Rough figures, taken from calculations and perturbed at random.

At the approximate DFT (r2SCAN) level, the energy of partitioning from GaN into Al0.25Ga0.75N for S in place of N at the interface of Al0.25Ga0.75N on GaN(0001) (2.85×10¹⁴ per cm²) is about 0.24 eV.
For the complex formed by a vacant silicon site and oxygen incorporated on the carbon sublattice (Va_Si–O_C) in zinc-blende silicon carbide (remark: v_Si can rearrange into a lower defect), we find the approximate hybrid DFT (HSE06) complex binding energy (positive if bound) for neutral pair from neutral constituents to be about 4.35 eV.
Method: approximate hybrid DFT (HSE06); property: complex binding energy (positive if bound) for neutral pair from neutral constituents; structure: a vacancy of Ga next to a vacancy of Sb in zinc-blende GaSb (F-43m) (remark: v_Sb can rearrange into a lower defect); value: about 2.65 eV.
We report the approximate PBE0 (-/3-) transition level above the valence band for the complex formed by oxygen in an interstitial position and phosphorus incorporated on the silicon sublattice (O_i–P_Si) in β-silicon nitride (P63/m, hexagonal) (remark: the host may rearrange around P_Si–O_i(-3)) as about 4.81 eV.
We consider the InP/In0.625Al0.1875Ga0.1875As heterojunction, (001) orientation, at the in-plane lattice constant of InP, for which the approximate HSE06 + spin-orbit coupling barrier height for electrons going from InP to In0.625Al0.1875Ga0.1875As is -0.36 eV.
Property: n-type Schottky barrier height; system: NbSi2/diamond(111) (remark: this method failed its lab check); approximate r2SCAN with HSE06 band edges value: about 3.92 eV.
In the approximate hybrid DFT (HSE06) description of Va_O-mediated F_O diffusion in zircon-type hafnium silicate (q=+3) (remark: The guest and the vacancy have formal charges of one sign, so they may repel, and be kept together only by the definition; The r2SCAN search in 324 sites also met a path whose top is at only about 1.7 eV), the highest saddle-point energy for solute jumps is 2.4 eV.
Within approximate PBE0, the (3+/2+) triple donor level above the valence band for the complex formed by lithium in an interstitial position and nitrogen incorporated on the oxygen sublattice (Li_i–N_O) in monoclinic hafnium oxide (P21/c, monoclinic) comes to 2.31 eV.
The average segregation energy per defect for a Σ3(111) grain boundary in Mo with C in hole 3, according to approximate DFT (r2SCAN), is -1.3 eV.
Approximate hybrid DFT (HSE06) | the complex formed by silicon incorporated on the gallium sublattice and germanium incorporated on the gallium sublattice (Si_Ga–Ge_Ga) in gallium nitride | complex binding energy (positive if bound) for neutral pair from neutral constituents | about -0.57 eV
Question: For Pnma YScO3(001) on Amm2 KNbO3(010), what is the barrier height for electrons going from KNbO3 to YScO3 in approximate r2SCAN+rVV10 with HSE06 band edges? Answer: 3.86 eV.
For Va_Si-mediated P_Si diffusion in 4H-silicon carbide (q=+1) (remark: The program warned of excitonic_instability at the lowest form or on the highest hop, so an electronic state may not be the lowest; At the highest saddle the closed shell isn't the lowest electronic state; If the spin changes on the way, to 2 unpaired electrons, the barrier in r2SCAN could be as low as 5.53 eV; If the spin changes on the way, to 2 unpaired electrons, the barrier in HSE06 could be as low as 6.24 eV), the (0 0 1) in-plane migration barrier at the approximate hybrid DFT (HSE06) level of theory is about 6.97 eV.
Note that the approximate hybrid DFT (HSE06) complex binding energy (positive if bound) for Fermi energy at mid-gap for the complex formed by phosphorus incorporated on the carbon sublattice and germanium incorporated on the silicon sublattice (P_C–Ge_Si) in 4H-silicon carbide is 0.28 eV.
